# Learned estimates of DFT results (not first-principles results)

1. Ga6IrRu5 (#229): ML-r²SCAN Drude plasma energy ħΩ_p 6.5 eV